Estimated by a model fitted to DFT

Formula, Method, Remark, Ideal work of separation [J m⁻²]
BaMoO3(100) deposited on PbF2(110), surrogate r2SCAN+rVV10, this method failed a lab check: work of separation, 1.3
Ca(111) deposited on CoSn(10-10), surrogate r2SCAN+rVV10, -, 2.15